ML estimates.

We ran ML-r2SCAN+U on a neutral missing Ba atom in triclinic BaPO3 (P1) (at the Ba-rich extreme) and found that its formation energy is 9.07 eV.

We ran ML-r2SCAN with HSE06 band edges on Ho at the Li position in cubic Li3NbO4 (I-43m) (at the defect's most favorable μ limit) (remark: further charges may be stable) and found that its formation energy with Fermi level in mid gap is -1.17 eV.

We ran ML-r2SCAN+rVV10 on a neutral V vacancy in Ta2VGa2 (P4/mbm) (V-rich) and found that its formation energy is 2.66 eV.

We ran ML-r2SCAN+U on the (110) surface of CaMo2O4 (Cmcm) and found that its surface energy is 1.60 J/m².